Machine-learning estimates, not calculations

- Ti(0001) bonded to BeAl2O4(101): ML-predicted r²SCAN+rVV10 (remark: this method failed a lab check: a work of adhesion's change between two substrates) ideal work of separation 2.62 J m⁻²
- I41/amd Mo2N(100) on P21/m HfS3(001): ML-predicted r²SCAN+rVV10 (remark: this method failed a lab check: work of separation) ideal work of separation 1.57 J m⁻²
- hexagonal Ni3N(0001)/α-V3S(110) interface: ML-predicted r²SCAN+rVV10 ideal work of separation 3.95 J m⁻²
- ZrSi2-type HfGe2(021)/cubic Xe(111) interface: ML-predicted r²SCAN+rVV10 (remark: this method failed a lab check: work of separation) ideal work of separation 0.23 J m⁻²